Approximate values from a learned model for possibly hypothetical materials (not calculations):

LaYAl (P-6m2) / ML-r2SCAN / modulus of rigidity 28.3 GPa
MnSi4GeAs4P4 (Cm) / ML-r2SCAN / modulus of rigidity 31.1 GPa
K4GeTe4 (P-43n) / ML-r2SCAN+rVV10 / modulus of rigidity 6.9 GPa
Tm10In3P3 (P-62m) / ML-r2SCAN+rVV10 / modulus of rigidity 53 GPa
Th4Zr5Ta15C20N4 (Immm) / ML-r2SCAN / modulus of rigidity 178 GPa
Zn2InSiPSe4 (C222) / ML-r2SCAN / modulus of rigidity 28.2 GPa
Eu2GeOsO8 (C2) / ML-r2SCAN / modulus of rigidity 54 GPa
PtHgAl (F-43m) / ML-r2SCAN+rVV10 / modulus of rigidity 17.4 GPa
Cd4ZrSe3 (P-43m) / ML-r2SCAN+rVV10 / modulus of rigidity 7.2 GPa
ZnAu2O4 (I41/amd) / ML-r2SCAN+U / modulus of rigidity 26.8 GPa
SrAg2Bi7Sb3P (P4/nmm) / ML-r2SCAN+rVV10 / modulus of rigidity 17.0 GPa
SrInNi4 (F-43m) / ML-r2SCAN / modulus of rigidity 44.6 GPa